# Estimates from a network trained on simulations for possibly hypothetical materials

With ML-r2SCAN+rVV10, we obtain for C10H9P3O2Se2 (space group P-1, triclinic) a gap to the next-higher conduction band of 0.08 eV.

With ML-r2SCAN, we obtain for Sr2PtSiO6 (space group P21/c, monoclinic) a gap to the next-higher conduction band of 0.04 eV.

Calculations on SrCaCd3P2O2 (space group P-6m2, hexagonal) with ML-r2SCAN yield a gap to the next-higher conduction band of 0.60 eV.

Calculations on BaSrAsCl (space group R3m) with ML-r2SCAN+rVV10 yield a gap to the next-higher conduction band of 1.92 eV.

Calculations on BaGa6H12C10N2 (space group Cm, monoclinic) with ML-r2SCAN yield a gap to the next-higher conduction band of 0.38 eV.

With ML-r2SCAN, we obtain for KTa3SbTe2O14 (space group P-1) a gap to the next-higher conduction band of 0.83 eV.

Calculations on KGa(MoO3)2 (space group Pnma, orthorhombic) with ML-r2SCAN yield a gap to the next-higher conduction band of 0.02 eV.

Calculations on Rb2PH (space group Pnma, orthorhombic) with ML-r2SCAN+rVV10 yield a gap to the next-higher conduction band of 0.22 eV.

Calculations on C3H7ZnN3O3S3 (space group P21/c, monoclinic) with ML-r2SCAN+rVV10 yield a gap to the next-higher conduction band of 0.00 eV.

With ML-r2SCAN, we obtain for tantalum tungsten oxide (Ta12WO33) (space group C2, monoclinic) a gap to the next-higher conduction band of 0.08 eV.

With ML-r2SCAN, we obtain for V9Cd9Pb5ClO36 (space group P63/m) a gap to the next-higher conduction band of 0.01 eV.

Calculations on C18H16Se2 (space group P-1, triclinic) with ML-r2SCAN+rVV10 yield a gap to the next-higher conduction band of 0.09 eV.

With ML-r2SCAN, we obtain for Ac2ZnSnO6 (space group P21/c) a gap to the next-higher conduction band of 1.57 eV.

With ML-r2SCAN, we obtain for SrCa2V2O8 (space group R-3) a gap to the next-higher conduction band of 0.02 eV.

With ML-r2SCAN, we obtain for Pa2O5H2 (space group Cmmm, orthorhombic) a gap to the next-higher conduction band of 0.09 eV.

With ML-r2SCAN, we obtain for rubidium lithium magnesium fluoride (Rb2LiMg2F7) (space group P-1, triclinic) a gap to the next-higher conduction band of 2.01 eV.